Approximate values: calculated results with some random noise added.

The metastable E(3−/2−) - E_VBM for a pair made of a substitutional magnesium impurity at the titanium site and a substitutional nitrogen impurity at the oxygen site (Mg(Ti)–N(O)) in anatase TiO₂ (I4₁/amd, No. 141), according to approximate DFT (r2SCAN), is about 1.4 eV.
According to approximate hybrid DFT (HSE06), the metastable E(4−/3−) - E_VBM for a pair made of a substitutional tin impurity at the hafnium site and a substitutional tin impurity at the hafnium site (Sn(Hf)–Sn(Hf)) in monoclinic HfO₂ (P2₁/c, No. 14) (remark: some electrons of Sn_Hf–Sn_Hf(-4) may be the host's own; the host may rearrange around Sn_Hf–Sn_Hf(-4)) equals about 4.8 eV.
In the case of a pair made of a substitutional silicon impurity at the aluminum site and a hydrogen interstitial (Si(Al)–Hᵢ) in theta-Al₂O₃ (C2/m, No. 12), the metastable E(1+/2+) - E_VBM from approximate DFT (r2SCAN) is about 3.55 eV.
The entry for a pair made of a substitutional fluorine impurity at the oxygen site and a vacancy on the oxygen sublattice (F(O)–V(O)) in wurtzite BeO (P6₃mc, No. 186) records the approximate hybrid DFT (HSE06) metastable E(1+/2+) - E_VBM as about 3.8 eV.
Entry for a pair made of a substitutional zirconium impurity at the silicon site and a sodium interstitial (Zr(Si)–Naᵢ) in alpha-quartz SiO₂ (remark: the host may rearrange around Zr_Si–Na_i(-1)): approximate hybrid DFT (HSE06) metastable E(1−/0) - E_VBM = about 6.08 eV.
Turning to a pair made of a substitutional boron impurity at the aluminum site and a substitutional boron impurity at the aluminum site (B(Al)–B(Al)) in w-AlN (remark: some electrons of B_Al–B_Al(-2) may be the host's own), the approximate hybrid DFT (HSE06) metastable E(2−/1−) - E_VBM amounts to 4.7 eV.
Estimated metastable E(2−/1−) - E_VBM for a vacancy on the gallium sublattice (V(Ga)) in InGaZnO₄ (P2/m, No. 10, ordered alloy) (remark: v_Ga can rearrange into a lower defect) (approximate hybrid DFT (HSE06)): 1.68 eV.
